Estimated by a model fitted to DFT

Calculations on an interstitial H atom with Be at an interstitial site as its nearest neighbour in monoclinic HfO2 with ML-estimated HSE06 yield a binding energy with pair and constituents neutral of 2.22 eV.